Machine-learning estimates, not calculations

F-43m NiMnSb(100) on P42/mnm MoO2(100)
functional: ML-r²SCAN+rVV10
work of separation: 1.75 J/m²